Compound; Symmetry; Method; Result
La3BiS6 (lanthanum bismuth sulfide); R-3, no. 148; ML-DFT (r2SCAN); estimated bandgap energy 2.65 eV
LaScO3 (lanthanum scandium oxide); R-3, no. 148; ML-DFT (r2SCAN); m_e* 1.67 m0